Estimated by a model fitted to DFT

We ran ML-predicted HSE06 on the O vacancy immediately neighbouring the Li_i defect in monoclinic HfO2 (space group P21/c) (remark: shallow levels aren't counted) and found that its depth of the +3/+1 level below the CBM is 2.29 eV.